formula & symmetry & system & functional & remark & result \\
\hline
CdZnS2 & P-4m2 & point defect In(Cd) & ML-r2SCAN with HSE06 band edges & further charges may be stable & charge-state transition level (+/0) referenced to the VBM 2.52 eV \\
MgCaPdO4 & Imma & - & ML-r²SCAN & - & heat of formation -2.01 eV atom⁻¹ \\
AgInSeTe & I212121 & - & ML-r2SCAN+rVV10 & - & effective hole mass 0.55 m0 \\
In0.625Ga0.375As0.9375P0.0625/HgxZn1−xTe (x = 0.25) heterostructure, strained to ZnTe (001) & - & - & ML-HSE06 + SOC & this method failed a lab check & conduction band lineup (Hg0.25Zn0.75Te measured from In0.625Ga0.375As0.9375P0.0625) 1.04 eV \\